Machine-learning estimates, not calculations

Pt(110)/NiSi2(111) interface by surrogate r2SCAN+rVV10 -> separation work 4.48 J/m^2